crystal, space group, system, functional, remark, result
Ge(111) with a Cu overlayer, -, -, ML-DFT-r2SCAN, -, interface energy E_int 0.9 J/m2
"a-Nb2O5-SiO2-ZnO (31.6 mol% Nb2O5 and 7.9 mol% ZnO, balance SiO2)", -, -, ML-r2SCAN+rVV10, a learned potential made the glass, E 60 GPa
Ba2TiSi2, C2/m, -, ML-DFT-r2SCAN, -, bulk elastic modulus 36 GPa
scandium molybdenum oxide Sc2MoO6, "I-42m, no. 121", "(102) facet, from the bulk band edges", ML-DFT-r2SCAN, -, valence band maximum below the vacuum level 7.6 eV
diamond(001) with a HfB2 overlayer, -, -, ML-DFT-r2SCAN, -, interface energy E_int 4.6 J/m2
La3Pd2Ga, I41/amd, (001) surface, ML-DFT-r2SCAN, -, C adsorption energy (r2SCAN) 2.1 eV
P42/mnm MgF2(101) on Cmc21 Li2S3(100), -, -, ML-r2SCAN+rVV10 with HSE06 band edges, -, VBO (MgF2 relative to Li2S3) -4.9 eV
Ag24MoSb7O32, "C2, no. 5", -, ML-DFT-HSE06, -, estimated band gap 0.3 eV
praseodymium rhenium carbide Pr12Re5C15, "P-62m, no. 189", -, ML-DFT-r2SCAN, -, electrical resistivity at 300 K 169 uOhm cm
C6H8MnO4Cr2, P21212, -, ML-DFT-HSE06, -, ε∞ 3.2
1L-α-In2Se3 (octahedral In down) on an Ag(100) electrode, -, -, ML-r2SCAN+rVV10, -, unrelaxed W_sep 0.9 J/m2
a-Ti0.65La0.35OxNy (N/(N+O) = 0.47), -, -, ML-r2SCAN with HSE06's shift, a learned potential made the glass; this method failed a lab check, estimated Tauc-plot optical bandgap 3.1 eV